In place of calculations or measurements, all entries below give a machine-learned model's estimate of what the named method would yield. Some random noise has been added.

Result for a defect pair of a lithium dopant on a zirconium site and a cobalt interstitial (Li_Zr–Co_i) in monoclinic zirconium(IV) oxide (No. 14), estimated HSE06 hybrid DFT level, binding energy (positive if they attract) (between neutral defects): 6.5 eV.
Within the estimated HSE06 hybrid DFT approximation, the association energy for neutral pair from neutral constituents (positive = bound) for a vacancy of In next to interstitial W in CuAu-I ordered InGaAs2 (P-4m2, an ordered alloy) takes the value 3.4 eV.
The table lists the estimated HSE06 hybrid DFT E_b (neutral pair from neutral constituents, positive = bound) for a Hf–Cr defect pair (Hf(Be)–Cr(i)) in wurtzite beryllium oxide (#186) as -0.6 eV.
Using estimated HSE06 hybrid DFT, we find that the binding energy (isolated defects minus complex) for neutral pair from neutral constituents for a vacancy of As next to Bi on Ga's site in zinc-blende GaAs (F-43m) is 3.06 eV.
The estimated HSE06 hybrid DFT value of the association energy (neutral defects, positive = bound) for a vacancy of N next to Br on N's site in BN (F-43m) is 3.1 eV.
Method: estimated HSE06 hybrid DFT; property: pair binding energy for neutral defects (energy cost of separating the pair); structure: the Na-H pair (Na(B)–H(N)) in hexagonal BN; value: about 5.3 eV.
